Surrogate-model predictions

We ran ML-predicted HSE06 on a W_Zr substitution beside a Si_Zr substitution in monoclinic ZrO2 in P21/c and found that its binding energy (attraction positive) for Si_Zr(-2) + W_Zr(-1) → Si_Zr–W_Zr(-3) is -0.26 eV. When the V_O-Co_i pair in polar orthorhombic HfO2 is calculated with estimated HSE06, the fixed-charge binding energy (q = -1) is 1.21 eV. When interstitially diffusing Ru, q = +1 in 3C-SiC is calculated with surrogate r2SCAN, the migration barrier is 2.15 eV. When C replacing an Al atom next to Mo at an Al site in α-Al2O3 is calculated with ML-predicted HSE06, the binding energy, neutral complex from neutral partners is 1.63 eV.